Estimates for ideal, clean interfaces

According to ML-r2SCAN+rVV10, face-centered cubic Pt(100)/cubic ZrB12(111) has a work of separation of 5.1 J/m².

At the ML-r2SCAN+rVV10 level, tetragonal Mo2N(100)/orthorhombic CrB(111) shows a work of separation of 3.8 J/m².

According to ML-r2SCAN+rVV10, tetragonal InGaAs2(001) [zincblende (100)]/cubic CrN(100) has a work of separation of 1.2 J/m².

At the ML-r2SCAN+rVV10 level, cubic SrTl(111)/monoclinic Nb2O5(100) (remark: this method failed a lab check: work of separation) shows a work of separation of 1.6 J/m².